Neural-network predictions (not calculations):

Calculations on tetragonal In2 Po1 Se2 (space group I41md) with ML-r2SCAN+rVV10 shifted to the HSE06 gap yield a direct absorption edge (α = 1 μm⁻¹) of 1.97 eV.
With ML-r²SCAN, we obtain for hexagonal Ga1 Sn1 Sr1 (space group P63/mmc) a stiffness coefficient c44 of 32.9 GPa.
With ML-r2SCAN+rVV10, we obtain for MgPd (110) [Pm-3m] on top of TiRu (100) [Pm-3m] an interfacial contact potential of 0.13 eV.
With ML-r2SCAN with spin–orbit coupling, we obtain for LaGd3Ti3O12 (space group Pc) a magnitude of the conduction-band spin splitting of 0.0 meV.
With ML-r2SCAN+rVV10, we obtain for monoclinic Ag1 Ba2 N1 Nb1 (space group P21/m) a wavelength of the dip in R(λ) of 503 nm.
With ML-r²SCAN, we obtain for hexagonal As4 N2 Se1 Si1 (space group P-6m2) an energy width ΔE of the hyperbolic window of 0.193 eV.
With ML-r²SCAN, we obtain for tetragonal Os1 P1 Pd1 Ta3 Zr2 (space group I4/mmm) an interband ε_2 at 5 eV of 12.0.
With ML-r²SCAN, we obtain for hexagonal Hf3 Pd2 Zn3 (space group P-62m) an intensity reflection coefficient at 650 nm of 59.9 %.
Calculations on NiAl (110) deposited on LaInO3 (100) (orthorhombic perovskite type) with ML-r2SCAN+rVV10 (remark: this method failed a lab check) yield a wetting angle θ of 97 deg.
Calculations on SrNF (space group C2/m) with ML-r2SCAN shifted to the HSE06 gap yield a direct absorption edge (α = 1 μm⁻¹) of 2.17 eV.
With ML-r2SCAN+rVV10, we obtain for Zn(0001) on Mo-ended Mo2B(001) (CuAl2 structure) (remark: this method failed a lab check) a wetting angle θ of 0 deg.
With ML-r2SCAN+rVV10, we obtain for Pm-3m TiTc(100) on Fm-3m SrSe(100) a minimum interfacial distance of 2.66 Å.